Surrogate-model predictions

2H-tungsten(IV) sulfide in P6_3/mmc, defect pair of titanium replacing tungsten and titanium replacing tungsten by ML-predicted HSE06 (remark: shallow levels aren't counted) => ε(1-/2-) − E_v 0.56 eV
diamond cubic Si in Fd-3m, interstitial Fe next to interstitial H by estimated HSE06 (remark: shallow levels aren't counted) => ε(1+/0) − E_v 0.05 eV
aluminium nitride, defect pair of zinc replacing aluminum and tin replacing aluminum by surrogate HSE06 (remark: shallow levels aren't counted) => ε(0/2-) − E_v 4.97 eV
cubic scandium sesquioxide in Ia-3, defect pair of an oxygen vacancy and iron replacing scandium by ML-predicted HSE06 => binding energy E_b (Fe_{Sc}′′ + V_{O}× → (Fe_{Sc}-V_{O})′′, positive means attraction) 0.93 eV
cuprite (red copper oxide), defect pair of the carbon interstitial and beryllium replacing copper by ML-predicted HSE06 (remark: shallow levels aren't counted) => ε(0/1-) − E_v 1.38 eV
hexagonal lanthanum sesquioxide, defect pair of carbon replacing oxygen and carbon replacing lanthanum by surrogate HSE06 => binding energy E_b (C_{La}• + C_{O}× → (C_{La}-C_{O})•, positive means attraction) 3 eV
HfO2 in Pca21, Mo on Hf's site next to Zr on Hf's site by ML-estimated HSE06 (remark: shallow levels aren't counted) => E_c − ε(3-/4-) 0.56 eV
diamond-cubic Ge in Fd-3m, Cl on Ge's site next to interstitial Cr by ML-estimated HSE06 (remark: shallow levels aren't counted) => ε(1+/0) − E_v 0.61 eV
4H-carborundum in P6_3mc, V_{C}-mediated S_{C} diffusion, q = +2 by estimated r2SCAN => migration barrier 4.83 eV
β-gallium sesquioxide, defect pair of a gallium vacancy and tungsten replacing gallium by surrogate HSE06 (remark: shallow levels aren't counted) => ε(1+/0) − E_v 1.28 eV
indium gallium zinc oxide in P2/m, defect pair of an indium-on-oxygen antisite and hafnium replacing zinc, ordered mixed crystal by estimated HSE06 => binding energy E_b (p-type limit, E_F = E_v, positive means attraction) -2.26 eV
wurtzite GaN in P63mc, Be on Ga's site next to Nb on Ga's site by ML-estimated HSE06 (remark: shallow levels aren't counted) => ε(0/1-) − E_v 3.17 eV
zinc-blende Si0.5Ge0.5, defect pair of antimony replacing germanium and gold replacing silicon, ordered mixed crystal by estimated HSE06 => binding energy E_b (neutral pair from neutral constituents, positive means attraction) 1.34 eV
theta-aluminum(III) oxide, defect pair of the hydrogen interstitial and sulfur replacing oxygen by ML-predicted HSE06 => binding energy E_b (S_{O}•• + H_{i}• → (S_{O}-H_{i})•••, positive means attraction) -0.91 eV
zinc monoxide, defect pair of gallium replacing zinc and calcium replacing zinc by ML-HSE06 => binding energy E_b (E_F = E_v + E_g/2, positive means attraction) 0.05 eV
cubic zinc monosulfide, defect pair of oxygen replacing sulfur and sodium replacing zinc by ML-estimated HSE06 => binding energy E_b (n-type limit, E_F = E_c, positive means attraction) 0.79 eV
zinc telluride, migration of the vanadium interstitial, q = +1 by ML-estimated r2SCAN => migration barrier 0.9 eV
rutile germanium(IV) oxide in P4_2/mnm, migration of the gallium interstitial, q = +3 by ML-predicted HSE06 => migration barrier 0.31 eV
2H-MoS2 in P63/mmc, C on S's site next to interstitial O by surrogate HSE06 (remark: shallow levels aren't counted) => E_c − ε(0/1-) 0.49 eV
β-trisilicon tetranitride, defect pair of a silicon vacancy and arsenic replacing nitrogen by ML-estimated HSE06 (remark: shallow levels aren't counted) => ε(1-/2-) − E_v 2.7 eV
monoclinic ZrO2 in P21/c, Ga on Zr's site next to interstitial Cu by ML-HSE06 (remark: shallow levels aren't counted) => ε(2-/3-) − E_v 5.19 eV
antiferrodistortive strontium titanium trioxide, defect pair of silicon replacing strontium and beryllium replacing strontium by ML-predicted HSE06 (remark: shallow levels aren't counted) => E_c − ε(4+/3+) 3.05 eV
cubic diindium trioxide, defect pair of the chromium interstitial and an indium vacancy by estimated HSE06 (remark: shallow levels aren't counted) => ε(3+/1+) − E_v 0.66 eV
rhombohedral lanthanum aluminium oxide in R-3c, defect pair of the nickel interstitial and antimony replacing aluminum by ML-estimated HSE06 => binding energy E_b (Sb_{Al}•• + Ni_{i}• → (Sb_{Al}-Ni_{i})•••, positive means attraction) -0.26 eV